ML-r2SCAN+rVV10 with HSE06 band edges predicts that a cubic thorium(IV) phosphide (110)/cubic barium stannate (100) stack, coincidence cell 2 has a valence-band offset (Th₃P₄ minus BaSnO₃) of 2.80 eV. ML-r2SCAN+rVV10 with HSE06 band edges predicts that a cubic zirconia (111)/β-TeO₃ (101̄1) stack has a valence-band offset (ZrO₂ minus TeO₃) of 0.90 eV. ML-r2SCAN+rVV10 with HSE06 band edges predicts that a tetragonal Cu₂HgSiTe₄ (001)/cubic germanium telluride (100) stack has a valence-band offset (Cu₂HgSiTe₄ minus GeTe) of -0.31 eV. ML-r2SCAN+rVV10 with HSE06 band edges predicts that a monoclinic niobium pentoxide (100)/cubic carbon (110) stack, coincidence cell 2 has a valence-band offset (Nb₂O₅ minus C) of -1.82 eV. ML-r2SCAN+rVV10 with HSE06 band edges predicts that a tetragonal InGaSb₂ (100) [zincblende (110)]/cubic argon (111) stack has a valence-band offset (InGaSb₂ minus Ar) of 6.34 eV. ML-r2SCAN+rVV10 with HSE06 band edges gives Pnma LaYO3(100) on F-43m GaAs(110) a valence-band offset (LaYO₃ minus GaAs) of -2.88 eV. ML-r2SCAN+rVV10 with HSE06 band edges gives a cubic strontium fluoride (110)/rhombohedral RbTmS₂ (0001) stack (remark: 4f levels left out) a valence-band offset (SrF₂ minus RbTmS₂) of -5.25 eV. ML-r2SCAN+rVV10 with HSE06 band edges gives a monoclinic bismuth oxide (010)/cubic aluminum phosphide (100) stack, coincidence cell 2 a valence-band offset (Bi₂O₃ minus AlP) of -0.75 eV. ML-r2SCAN+rVV10 with HSE06 band edges gives an orthorhombic ruthenium diarsenide (101)/rhombohedral barium hexafluorostannate (101̄0) stack a valence-band offset (RuAs₂ minus BaSnF₆) of 6.15 eV. ML-r2SCAN+rVV10 with HSE06 band edges gives a half-Heusler NdPdBi (110)/orthorhombic antimony trisulfide (100) stack (remark: 4f levels left out) a valence-band offset (NdPdBi minus Sb₂S₃) of 1.41 eV. ML-r2SCAN+rVV10 with HSE06 band edges gives Pnma SrCaGe(100) on P63/mmc MoSe2(0001) a valence-band offset (SrCaGe minus MoSe₂) of 1.01 eV. ML-r2SCAN+rVV10 with HSE06 band edges gives a cubic sodium chloride (100)/tetragonal Sr₄P₂O (001) stack, coincidence cell 2 a valence-band offset (NaCl minus Sr₄P₂O) of -3.94 eV. ML-r2SCAN+rVV10 with HSE06 band edges gives a hexagonal tungsten disulfide (0001)/tetragonal yttrium phosphate (100) stack a valence-band offset (WS₂ minus YPO₄) of 3.28 eV. ML-r2SCAN+rVV10 with HSE06 band edges gives F-43m SiC(110) on Fm-3m BaSe(100) a valence-band offset (SiC minus BaSe) of 0.22 eV. ML-r2SCAN+rVV10 with HSE06 band edges predicts that Fm-3m SrF2(111) on F-43m SiC(110) has a valence-band offset (SrF₂ minus SiC) of -5.12 eV. ML-r2SCAN+rVV10 with HSE06 band edges predicts that a tetragonal silver gallium selenide (101)/tetragonal digallium pentatelluride (121) stack, coincidence cell 2 has a valence-band offset (AgGaSe₂ minus Ga₂Te₅) of -0.12 eV. ML-r2SCAN+rVV10 with HSE06 band edges predicts that a cubic silver chloride (110)/orthorhombic disilicon dinitride oxide (110) stack, coincidence cell 3 has a valence-band offset (AgCl minus Si₂N₂O) of 0.69 eV. ML-r2SCAN+rVV10 with HSE06 band edges gives a cubic indium antimonide (110)/chalcopyrite silver aluminum telluride (101) stack a valence-band offset (InSb minus AgAlTe₂) of 0.74 eV. ML-r2SCAN+rVV10 with HSE06 band edges gives a half-Heusler LiAlGe (110)/rhombohedral gallium oxide (101̄1) stack a valence-band offset (LiAlGe minus Ga₂O₃) of 4.41 eV. ML-r2SCAN+rVV10 with HSE06 band edges gives a trigonal GST (0001)/rhombohedral RbHoSe₂ (101̄4) stack (remark: 4f levels left out) a valence-band offset (Ge₂Sb₂Te₅ minus RbHoSe₂) of 0.38 eV. ML-r2SCAN+rVV10 with HSE06 band edges gives a cubic calcium sulfide (100)/scheelite-type SrZnF₄ (001) stack a valence-band offset (CaS minus SrZnF₄) of 4.36 eV. ML-r2SCAN+rVV10 with HSE06 band edges predicts that P4/nmm BaHCl(001) on F-43m HfPdSn(110) has a valence-band offset (BaHCl minus HfPdSn) of -3.06 eV. ML-r2SCAN+rVV10 with HSE06 band edges gives an orthorhombic GeAsSe (001)/trigonal silica (011̄1) stack a valence-band offset (GeAsSe minus SiO₂) of 2.79 eV. ML-r2SCAN+rVV10 with HSE06 band edges gives F-43m InAs(100) on F-43m CuI(100), fit 2 a valence-band offset (InAs minus CuI) of 0.01 eV. ML-r2SCAN+rVV10 with HSE06 band edges gives F-43m GaP(110) on Pnma NdRhO3(100) (remark: 4f levels left out) a valence-band offset (GaP minus NdRhO₃) of 0.68 eV. ML-r2SCAN+rVV10 with HSE06 band edges predicts that a rock-salt lithium fluoride (100)/monoclinic Bi₂Se₃O₁₀ (110) stack, coincidence cell 2 has a valence-band offset (LiF minus Bi₂Se₃O₁₀) of -1.65 eV. ML-r2SCAN+rVV10 with HSE06 band edges gives a cubic carbon (110)/half-Heusler TaRuSb (110) stack a valence-band offset (C minus TaRuSb) of -0.23 eV. ML-r2SCAN+rVV10 with HSE06 band edges gives an orthorhombic Sr₂PdO₃ (001)/orthorhombic Sr₂Sn (001) stack a valence-band offset (Sr₂PdO₃ minus Sr₂Sn) of -1.93 eV. ML-r2SCAN+rVV10 with HSE06 band edges predicts that Fm-3m NaBr(110) on P-31m CaSb2O6(10-11) has a valence-band offset (NaBr minus CaSb₂O₆) of 1.18 eV. ML-r2SCAN+rVV10 with HSE06 band edges gives a β-Ba₂TiO₄ (010)/tetragonal hafnium oxide (001) stack, coincidence cell 2 a valence-band offset (Ba₂TiO₄ minus HfO₂) of 1.62 eV. ML-r2SCAN+rVV10 with HSE06 band edges gives an orthorhombic gold(III) oxide (010)/hexagonal molybdenum ditelluride (0001) stack a valence-band offset (Au₂O₃ minus MoTe₂) of -0.89 eV. ML-r2SCAN+rVV10 with HSE06 band edges predicts that an orthorhombic dicalcium germanide (100)/orthorhombic PbBi₂S₄ (001) stack has a valence-band offset (Ca₂Ge minus PbBi₂S₄) of 1.57 eV.